Machine-learning estimates, not calculations

ML-predicted r2SCAN+rVV10 run on Fm-3m Rh(111) on I4/mcm Ta2Ni(211) finished: work per unit area to separate the interface into two free surfaces = 6.19 J/m^2
ML-predicted r2SCAN+rVV10 run on trigonal CaZn2P2(0001) with an orthorhombic Pd3S(001) overlayer (remark: this method failed a lab check: work of separation) finished: work per unit area to separate the interface into two free surfaces = 1.96 J/m^2